formula  symmetry  system  method  remark  defect formation energy at mid-gap under the most favorable growth conditions [eV]
SiBCP  P3m1  interstitial H  an ML model of the study of a defect (r²SCAN, against HSE06's band edges)  further charges may be stable  2.62